Machine-learning estimates, not calculations

We ran ML-predicted r2SCAN+rVV10 on R-3m LiPb(10-11) on P21/c Bi2O3(010) (remark: this method failed a lab check: work of separation) and found that its work of interfacial separation is 0.91 J m-2. When Pm-3m KZnF3(110) on R-3m NaLuS2(10-14) is calculated with ML-predicted r2SCAN+rVV10, the work of interfacial separation is 0.68 J m-2. We ran ML-predicted r2SCAN+rVV10 on CsCl-type TbZn (111) deposited on rhombohedral AlF3 (10-11) (remark: this method failed a lab check: work of separation) and found that its work of interfacial separation is 1.68 J m-2. We ran ML-predicted r2SCAN+rVV10 on F-43m GaP(110) on R-3m Sr2NI(11-20) and found that its work of interfacial separation is 0.68 J m-2. We ran ML-predicted r2SCAN+rVV10 on orthorhombic TiGe2 (010) deposited on α-Th (100) and found that its work of interfacial separation is 2.42 J m-2. When body-centered tetragonal In (101) deposited on MAX-phase V2GaC (0001) is calculated with ML-predicted r2SCAN+rVV10, the work of interfacial separation is 2.96 J m-2. When hexagonal NdGa2 (10-11) deposited on α-Pt2Si (100) is calculated with ML-predicted r2SCAN+rVV10, the work of interfacial separation is 2.85 J m-2. When hexagonal Zn (0001) deposited on orthorhombic V6Si5 (110) is calculated with ML-predicted r2SCAN+rVV10, the work of interfacial separation is 2.5 J m-2. When P63/mmc Ti(10-11) on P63/mmc Hf(10-10) is calculated with ML-predicted r2SCAN+rVV10, the work of interfacial separation is 3.99 J m-2. We ran ML-predicted r2SCAN+rVV10 on hexagonal Sm (0001) deposited on hexagonal Ru (0001) and found that its work of interfacial separation is 3.9 J m-2. We ran ML-predicted r2SCAN+rVV10 on cubic C (111) deposited on orthorhombic SrCaGe (100) and found that its work of interfacial separation is 1.79 J m-2. When Fm-3m YSe(100) on Fm-3m Yb(110) is calculated with ML-predicted r2SCAN+rVV10, the work of interfacial separation is 0.9 J m-2. When P63/mmc PtSb(10-11) on Im-3m Fe(100) is calculated with ML-predicted r2SCAN+rVV10, the work of interfacial separation is 2.98 J m-2. When cubic Ti2C (111) deposited on chalcopyrite MgGeAs2 (100) is calculated with ML-predicted r2SCAN+rVV10 (remark: this method failed a lab check: work of separation), the work of interfacial separation is 3.78 J m-2. We ran ML-predicted r2SCAN+rVV10 on cubic ZnS (110) deposited on cubic RbHgF3 (110) and found that its work of interfacial separation is 1.12 J m-2. We ran ML-predicted r2SCAN+rVV10 on Cmcm ZrSi2(010) on P6/mmm BaAg5(11-21) and found that its work of interfacial separation is 2.04 J m-2. We ran ML-predicted r2SCAN+rVV10 on Pm-3m LuPd(110) on Im-3 IrAs3(110) (remark: this method failed a lab check: work of separation) and found that its work of interfacial separation is 2.56 J m-2. We ran ML-predicted r2SCAN+rVV10 on cubic LiCl (100) deposited on monoclinic NdS2 (100) and found that its work of interfacial separation is 0.42 J m-2. We ran ML-predicted r2SCAN+rVV10 on I4/mcm Ir3Si(001) on Im-3m Mo(100) and found that its work of interfacial separation is 5.84 J m-2. We ran ML-predicted r2SCAN+rVV10 on tetragonal HgCdTe2 (100) [zincblende (110)] deposited on rhombohedral RbHoSe2 (10-14) and found that its work of interfacial separation is 0.38 J m-2. When cubic HoTe (100) deposited on hexagonal MnSb (10-10) is calculated with ML-predicted r2SCAN+rVV10, the work of interfacial separation is 0.95 J m-2. When hexagonal WSe2 (0001) deposited on trigonal GaAsO4 (0001) is calculated with ML-predicted r2SCAN+rVV10, the work of interfacial separation is 0.39 J m-2. We ran ML-predicted r2SCAN+rVV10 on rock-salt PaN (111) deposited on orthorhombic Al4CO4 (110) (remark: this method failed a lab check: work of separation) and found that its work of interfacial separation is 1.86 J m-2. We ran ML-predicted r2SCAN+rVV10 on hexagonal Ta2AlC (0001) deposited on trigonal PtSe2 (0001) and found that its work of interfacial separation is 2.32 J m-2.